These calculated values have been blurred a little, so none is exact

Task: estimate the approximate HSE06 result for sulfur at a nitrogen site paired with scandium at an aluminum site in wurtzite AlN.
Answer: +1/0 transition level relative to the CBM (downward) 0.56 eV